Estimates from a network trained on simulations for real and hypothetical materials.

CuTe in Cmcm / ML-DFT-r2SCAN / R(550 nm) 28.4 %
Sc6Bi2Sb3Se in C2/m / ML-r2SCAN+rVV10 / R(550 nm) 42.3 %
Ba2Ag14Ge2Pd8Au3 in C2/m / ML-r2SCAN+rVV10 / R(550 nm) 56.7 %
ZrCr3Si12Ni60Ge4 in P4/mmm / ML-DFT-r2SCAN / R(550 nm) 63.0 %
MnInGa9Sb3Pd50 in P4/mmm / ML-DFT-r2SCAN / R(550 nm) 63.3 %
Pd3NP8 in R-3 / ML-DFT-r2SCAN / R(550 nm) 46.7 %
MgZrPdRu in F-43m / ML-DFT-r2SCAN / R(550 nm) 46.2 %
Cd3Ir4In4 in Immm / ML-DFT-r2SCAN / R(550 nm) 53.6 %
AuS in Cmcm / ML-DFT-r2SCAN / R(550 nm) 28.8 %
Nb6Mo5Ir in Immm / ML-DFT-r2SCAN / R(550 nm) 60.4 %
Pd8CuAu2 in C2/m / ML-DFT-r2SCAN / R(550 nm) 65.7 %
Ti6CuSb2 in P-62m / ML-DFT-r2SCAN / R(550 nm) 47.9 %
MnFeCo2Al3 in I4mm / ML-DFT-r2SCAN / R(550 nm) 49.3 %
CaNaFeSi2 in I-4m2 / ML-DFT-r2SCAN / R(550 nm) 42.6 %
LaBi3 in I4/mmm / ML-r2SCAN+rVV10 / R(550 nm) 64.7 %
Pt4BaAs in C2/m / ML-DFT-r2SCAN / R(550 nm) 51.7 %
V2Co2Pd in P4/mbm / ML-DFT-r2SCAN / R(550 nm) 62.1 %
FeCu3Sb4 in Cm / ML-DFT-r2SCAN / R(550 nm) 62.8 %
CeZn in P4/mmm / ML-DFT-r2SCAN / R(550 nm) 59.8 %
SiRh3 in Pm-3m / ML-DFT-r2SCAN / R(550 nm) 66.2 %
Ti3RhC2 in P63/mmc / ML-DFT-r2SCAN / R(550 nm) 54.1 %
MgRh2Pt2 in P4/mbm / ML-DFT-r2SCAN / R(550 nm) 68.1 %
Sc15Si4Sb6Se5S in C2/m / ML-r2SCAN+rVV10 / R(550 nm) 40.6 %
Sr3Au4Ga2 in C2/m / ML-DFT-r2SCAN / R(550 nm) 55.7 %